Properties predicted by machine learning for possibly hypothetical materials (not simulated directly).

When GaAs0.3125Sb0.6875/In0.75Al0.25P on GaAs(001) is calculated with ML-HSE06 + spin-orbit coupling (remark: this method failed a lab check), the electron barrier from the first layer into the second is 0.02 eV. We ran ML-HSE06 + spin-orbit coupling on an InxGa1−xAs (x = 0.125)/CdS1−xSex (x = 0.75) heterostructure on InP(001) (remark: this method failed a lab check) and found that its electron barrier from the first layer into the second is -0.15 eV. When In0.9375Ga0.0625As/AlAs on GaSb(001) is calculated with ML-HSE06 + spin-orbit coupling (remark: this method failed a lab check), the electron barrier from the first layer into the second is 0.82 eV. When Si0.40625Ge0.59375/Si0.875Ge0.125 on Si(001) is calculated with ML-HSE06 + spin-orbit coupling (remark: this method failed a lab check), the electron barrier from the first layer into the second is -0.17 eV. We ran ML-HSE06 + spin-orbit coupling on a Hg0.4375Zn0.0625Cd0.5Te/ZnxMg1−xTe (x = 0.4375) heterostructure on InSb(001) (remark: this method failed a lab check) and found that its electron barrier from the first layer into the second is 1.20 eV. When an InxGa1−xAs (x = 0.25)/Al0.5625Ga0.4375As0.6875Sb0.3125 heterostructure on In0.125Ga0.875As(001) is calculated with ML-HSE06 + spin-orbit coupling (remark: this method failed a lab check), the electron barrier from the first layer into the second is 0.66 eV. When an In0.25Al0.5625Ga0.1875As/CdS heterostructure on InP(001) is calculated with ML-HSE06 + spin-orbit coupling (remark: this method failed a lab check), the electron barrier from the first layer into the second is -0.66 eV. We ran ML-HSE06 + spin-orbit coupling on an In0.4375Al0.375Ga0.1875P/HgxMg1−xS (x = 0.0625) heterostructure on GaAs(110) (remark: this method failed a lab check) and found that its electron barrier from the first layer into the second is -0.06 eV. We ran ML-HSE06 + spin-orbit coupling on an InxAl1−xP (x = 0.125)/AlxGa1−xP (x = 0.375) heterostructure on In0.25Al0.75P(001) (remark: this method failed a lab check) and found that its electron barrier from the first layer into the second is 0.16 eV. We ran ML-HSE06 + spin-orbit coupling on In0.0625Ga0.9375N/Al0.625Ga0.375N on AlN(0001) (remark: this method failed a lab check) and found that its electron barrier from the first layer into the second is 1.00 eV. We ran ML-HSE06 + spin-orbit coupling on an AlSb/AlxGa1−xSb (x = 0.75) heterostructure on InAs(110) (remark: this method failed a lab check) and found that its electron barrier from the first layer into the second is 0.00 eV. We ran ML-HSE06 + spin-orbit coupling on Hg0.3125Zn0.4375Mg0.25S/In0.25Al0.75P on In0.5625Ga0.4375P(110) (remark: this method failed a lab check) and found that its electron barrier from the first layer into the second is 0.58 eV. We ran ML-HSE06 + spin-orbit coupling on a MgS1−xSex (x = 0.6875)/InxGa1−xAs (x = 0.625) heterostructure on InP(001) (remark: this method failed a lab check) and found that its electron barrier from the first layer into the second is -1.14 eV. When a GaAs1−xSbx (x = 0.9375)/ZnSe heterostructure on Ge(110) is calculated with ML-HSE06 + spin-orbit coupling (remark: this method failed a lab check), the electron barrier from the first layer into the second is 0.15 eV. When an In0.375Al0.4375Ga0.1875Sb/In0.8125Al0.0625Ga0.125As0.5P0.5 heterostructure on Al0.25Ga0.75Sb(110) is calculated with ML-HSE06 + spin-orbit coupling (remark: this method failed a lab check), the electron barrier from the first layer into the second is -1.08 eV. When a GaP1−xSbx (x = 0.1875)/InxGa1−xP (x = 0.4375) heterostructure on InP(001) is calculated with ML-HSE06 + spin-orbit coupling (remark: this method failed a lab check), the electron barrier from the first layer into the second is 0.08 eV. We ran ML-HSE06 + spin-orbit coupling on Si0.5Ge0.4375Sn0.0625/Si0.9375Sn0.0625 on Al0.25Ga0.75As(110) (remark: this method failed a lab check) and found that its electron barrier from the first layer into the second is -0.23 eV. When a GaAs1−xPx (x = 0.0625)/In0.4375Al0.5Ga0.0625P heterostructure on GaAs(001) is calculated with ML-HSE06 + spin-orbit coupling (remark: this method failed a lab check), the electron barrier from the first layer into the second is 0.08 eV. When a Ge/In0.3125Al0.0625Ga0.625P heterostructure on Si0.63Ge0.37(110) is calculated with ML-HSE06 + spin-orbit coupling (remark: this method failed a lab check), the electron barrier from the first layer into the second is 0.27 eV. When an AlP/AlxGa1−xSb (x = 0.625) heterostructure on GaSb(001) is calculated with ML-HSE06 + spin-orbit coupling (remark: this method failed a lab check), the electron barrier from the first layer into the second is 0.98 eV. We ran ML-HSE06 + spin-orbit coupling on a GaAs1−xSbx (x = 0.6875)/InxGa1−xAs (x = 0.375) heterostructure on InP(001) (remark: this method failed a lab check) and found that its electron barrier from the first layer into the second is -0.55 eV. When a Si1−xGex (x = 0.28125)/Si1−xGex (x = 0.09375) heterostructure on Ge(110) is calculated with ML-HSE06 + spin-orbit coupling (remark: this method failed a lab check), the electron barrier from the first layer into the second is -0.12 eV. We ran ML-HSE06 + spin-orbit coupling on a Si1−xSnx (x = 0.03125)/Si1−xGex (x = 0.125) heterostructure on Al0.4375Ga0.5625P(001) (remark: this method failed a lab check) and found that its electron barrier from the first layer into the second is 0.06 eV. When GaAs/Hg0.625Zn0.25Mg0.125S on GaAs(001) is calculated with ML-HSE06 + spin-orbit coupling (remark: this method failed a lab check), the electron barrier from the first layer into the second is -0.90 eV.